# Predictions of a model fitted to DFT for real and hypothetical materials

Q: What does ML-r²SCAN with HSE06 band edges give for a LaGe contact on GaN (10-10) (remark: this method failed a lab check)?
A: The hole injection barrier is 2.22 eV.

Q: What does ML-r²SCAN with HSE06 band edges give for a PdGe contact on AlGaN2 (10-10) (remark: this method failed a lab check)?
A: The hole injection barrier is 2.20 eV.

Q: What does ML-r²SCAN with HSE06 band edges give for a NbN contact on AlGaAs2 (110) (remark: this method failed a lab check)?
A: The hole injection barrier is 0.74 eV.

Q: What does ML-r²SCAN with HSE06 band edges give for Ni on 3C-SiC(110) (remark: this method failed a lab check)?
A: The hole injection barrier is 1.49 eV.

Task: estimate the ML-r²SCAN with HSE06 band edges result for a ScIn3 contact on c-BN (110) (remark: this method failed a lab check).
Answer: hole injection barrier 3.38 eV

Task: estimate the ML-r²SCAN with HSE06 band edges result for a VPd3 contact on Ga2AsP (001) (remark: this method failed a lab check).
Answer: hole injection barrier 0.70 eV

Q: What does ML-r²SCAN with HSE06 band edges give for a VPt2 contact on GaN (0001) (remark: this method failed a lab check)?
A: The hole injection barrier is 1.99 eV.

Q: What does ML-r²SCAN with HSE06 band edges give for a HfPt3 contact on diamond (111) (remark: this method failed a lab check)?
A: The hole injection barrier is 1.08 eV.

Task: estimate the ML-r²SCAN with HSE06 band edges result for a ScNiGa2 contact on GaAs (001) (remark: this method failed a lab check).
Answer: hole injection barrier 0.85 eV

Task: estimate the ML-r²SCAN with HSE06 band edges result for an YAu contact on AlN (000-1) (remark: this method failed a lab check).
Answer: hole injection barrier 3.54 eV

Task: estimate the ML-r²SCAN with HSE06 band edges result for a VPd2 contact on Ge (111) (remark: this method failed a lab check).
Answer: hole injection barrier -0.03 eV

Task: estimate the ML-r²SCAN with HSE06 band edges result for Nb3Sb on GaN(000-1) (remark: this method failed a lab check).
Answer: hole injection barrier 2.42 eV

Task: estimate the ML-r²SCAN with HSE06 band edges result for a Ti3AlC2 contact on SiGe (110) (remark: this method failed a lab check).
Answer: hole injection barrier 0.48 eV

Task: estimate the ML-r²SCAN with HSE06 band edges result for an Y3Ge5 contact on c-BN (001) (remark: this method failed a lab check).
Answer: hole injection barrier 2.49 eV

Q: What does ML-r²SCAN with HSE06 band edges give for Sc5Si3 on BP(001) (remark: this method failed a lab check)?
A: The hole injection barrier is 1.20 eV.

Q: What does ML-r²SCAN with HSE06 band edges give for YIr2 on InAs(110) (remark: this method failed a lab check)?
A: The hole injection barrier is 0.75 eV.